Estimates, from a fitted model

The ML-estimated lattice constant c of Ga(CaP)2 (P4/nmm) is 8.4 Å.

The ML-estimated lattice constant c of FeIr3 (I4/mmm) is 6.8 Å.